{"compound": "V₂O₅ (001) [P2₁/m] on a Pb₂ZrTiO₆ (110) [I4mm] [perovskite (100)] substrate", "method": "ML-r²SCAN+rVV10", "remark": "this method failed a lab check", "W_sep [J/m^2]": 0.57}